- Ba4Hf2La4O13 (Pmm2): ML-r2SCAN meta-GGA predicted bandgap energy 0.00 eV
- β-Co(100)/cubic perovskite SrMnO3(110) stack: ML-r2SCAN+rVV10 with HSE06 band edges (remark: this method failed a lab check) Schottky barrier to the conduction band 0.11 eV
- ZnInBiS4 (P3m1): ML-r2SCAN+U+rVV10 incompressibility 46.2 GPa
- LaPd8Al2 (Immm): ML-r2SCAN meta-GGA free-carrier plasma frequency 3.91 eV
- C10H6N8 (P2_1/c), (110) facet: ML-r2SCAN meta-GGA surface formation energy 0.11 J/m²
- 1L h-BN on a Tl(0001) electrode: ML-r2SCAN+rVV10 W_ad (unrelaxed) 0.28 J/m²
- LiTa3Sb4S13 (P-3m1): ML-r2SCAN+rVV10 elastic shear modulus 21.6 GPa
- bilayer TaSe2Cl2: ML-r2SCAN+rVV10 (remark: this method failed a lab check) interlayer separation energy 0.234 J/m²
- Zr3Ga2/β-Ga2O3(100) interface: ML-r2SCAN with HSE06 band edges (remark: this method failed a lab check) Schottky barrier to the conduction band 0.11 eV
- CaBi2SiO6 (P21/c), (100) surface: ML-r2SCAN meta-GGA valence band maximum below the vacuum level 5.49 eV
- In3BiSb12O24 (P-1): ML-r2SCAN meta-GGA elastic shear modulus 23.2 GPa
- ZrLa electrode on amorphous Al2O3: ML-r2SCAN meta-GGA (remark: a learned potential made the glass) W_sep (unrelaxed) 2.90 J/m²
- V3Ge on BeTe(110): ML-r2SCAN meta-GGA γ_int 1.25 J/m²
- RbZnCuS2 (Cmme): ML-r2SCAN+rVV10 CBM effective mass 0.47 mₑ
- Y2Ti3O7S2 (Cmc2_1): ML-r2SCAN meta-GGA elastic shear modulus 57 GPa
- Sr0.5Pb0.5HfO3/K0.5Ag0.5TaO3 on LaScO3(001): an ML model of a dielectric-dependent hybrid + SOC (remark: this method failed a lab check) band offset VBM(Sr0.5Pb0.5HfO3) − VBM(K0.5Ag0.5TaO3) 0.66 eV
- Ca6PtBi2 (P-62m), (11-20) facet: ML-r2SCAN+rVV10 E_vac − E_F 2.58 eV
- LiSrP (P-6m2), Li on Sr's site: ML-r2SCAN with HSE06 band edges (remark: further charges may be stable) donor level (+/0) above E_v 0.01 eV
- ScNiGa2/O-terminated diamond(100) interface: ML-r2SCAN with HSE06 band edges (remark: this method failed a lab check) Schottky barrier to the conduction band 3.51 eV
- Co5IrRu5PtW4 (P-1): ML-r2SCAN meta-GGA elastic shear modulus 139 GPa
- 1L antimonene on a CoSi2(111) electrode: ML-r2SCAN+rVV10 W_ad (unrelaxed) 0.79 J/m²
- Sr0.5Pb0.5Sn0.75Ti0.25O3/NaSbO3 interface, strained to SrTiO3 (001): an ML model of a dielectric-dependent hybrid + SOC (remark: this method failed a lab check) band offset CBM(NaSbO3) − CBM(Sr0.5Pb0.5Sn0.75Ti0.25O3) -2.17 eV
- AcAgSeS (R-3m), iron replacing silver: ML-r2SCAN+rVV10 with HSE06 band edges (remark: further charges may be stable) acceptor level (0/−) above E_v 2.34 eV
- In0.375Ga0.625As0.875Sb0.125/Al0.4375Ga0.5625As0.25Sb0.75 interface, strained to In0.15Ga0.85As (001): ML-HSE06 + SOC (remark: this method failed a lab check) band offset CBM(Al0.4375Ga0.5625As0.25Sb0.75) − CBM(In0.375Ga0.625As0.875Sb0.125) 0.66 eV
- amorphous Ge92La8 oxynitride with 36% N: ML-HSE06 hybrid DFT (remark: a learned potential made the glass) predicted E_g including tail states 3.50 eV
- Fe2Cu4SiMoPt5 (Ama2), (100) facet: ML-RPBE E_ads(C) from RPBE 2.72 eV
- Ca2Ga5Ge (Cmcm): ML-r2SCAN meta-GGA free-carrier plasma frequency 3.35 eV
- CuNiTe2 (Pbcm): ML-r2SCAN meta-GGA plasma energy ħω_p (r2SCAN) 3.69 eV
- RaSiO3 (Pnma): ML-r2SCAN meta-GGA hole effective mass 4.2 mₑ
- RbTcO4 (rubidium pertechnetate) (I4_1/a): ML-r2SCAN meta-GGA (remark: without LO-TO splitting) highest optical phonon frequency at Γ 963 cm^-1
- HfTiOx glass (Hf:Ti = 69:31): ML-r2SCAN+rVV10 (remark: a learned potential made the glass) ΔE_f -3.61 eV/atom
- W (Im-3m), dilute Al solute: ML-r2SCAN meta-GGA ΔH_sol (elemental solute reference) 0.02 eV